Machine-learning estimates, not calculations

| Crystal | Functional | Remark | Ideal work of separation (W_sep) [J m⁻²] |
|---|---|---|---|
| PtSi (101) (Pnma) grown on TlInTe2 (100) (I4/mcm) | ML-estimated r2SCAN+rVV10 | this method failed a lab check: work of separation | 0.85 |